Estimated by a model fitted to DFT

HfO2 (P21/c), Be_Hf–V_Hf pair in charge state -6, monoclinic by surrogate HSE06 => migration barrier 1.92 eV
3C-SiC, single Ni interstitial next to H occupying one C site by estimated HSE06 => binding energy when E_F lies at mid-gap 2.13 eV
AlN (P63mc), P_i in charge state +1, wurtzite by ML-predicted HSE06 => diffusion barrier 1.2 eV